crystal & space group & case & method & remark & result \\
\hline
AcLa2FeO6 & R3 & - & ML-r2SCAN & - & electronic contribution to the dielectric constant 4.74 \\
monoclinic As2InSe & C2/m & - & ML-r²SCAN+rVV10 & - & estimated VBM–CBM gap 0.03 eV \\
(111) monoclinic AgInTe3Zn surface & Cm & from the bulk band edges & ML-r²SCAN+rVV10 & - & ionization potential 4.99 eV \\
amorphous Si–Ti–O (27.3 at.% Si, 6 at.% Ti and 66.7 at.% O) & - & - & ML-r2SCAN & a learned potential made the glass & estimated electronic band gap taking tail states into account 3.85 eV \\